# Properties predicted by machine learning for possibly hypothetical materials

crystalline Y₃AlN₄/amorphous HfSiO₄ interface by ML-DFT-r2SCAN (remark: a learned potential made the glass) => unrelaxed work of adhesion 2.05 J/m2
V₂Ni₄GaAl (P4/mmm, tetragonal) by ML-DFT-r2SCAN => predicted band gap Eg 0.00 eV
Te₀.₃₇B₀.₃₂Se₀.₃₁ glass by ML-DFT-r2SCAN (remark: a learned potential made the glass) => static dielectric constant ε0 11.4
Mg₆Sn₃Te₈Se (I4̄, tetragonal) by ML-DFT-r2SCAN => optical dielectric constant calculated with r2SCAN 8.3